These calculated values have been blurred a little, so none is exact.

For reference, the approximate r2SCAN+rVV10 with HSE06 band edges valence offset (film less substrate) for Pm-3m Mg3NF3(100) on Pm-3m CsHgF3(100) is about 1.3 eV.
Going by approximate HSE06, the partition energy (inside In0.25Ga0.75As less inside GaAs) for C_As at the In0.25Ga0.75As/GaAs(001) interface (1.56×10¹⁴ per cm²) should be about 0.0 eV.
If you need the shift of the band offsets (Al0.5Ga0.5As less GaAs) for boron sitting on aluminum or gallium sites where the Al0.5Ga0.5As layer meets the underlying GaAs(001) (1.56×10¹⁴ per cm²), approximate HSE06 gives -0.01 eV.
Next is a pair made of an As monovacancy and Se substituting for As (V_As–Se_As) in zinc-blende gallium arsenide (F-43m) (remark: Se_As–v_As can rearrange into a lower defect), where approximate HSE06 puts the metastable transition level below conduction band (+2/+1) at 0.83 eV.
If approximate r2SCAN is used for Mg solute in Mo at 450 K, the resulting segregation energy at the deepest site is about -0.55 eV.
Here the segregation energy (from the interior of InP) for an interstitial fluorine atom at the interface of In0.5Ga0.5As grown on (001)-oriented InP (1.43×10¹⁴ per cm²) is given by approximate r2SCAN as -0.18 eV.
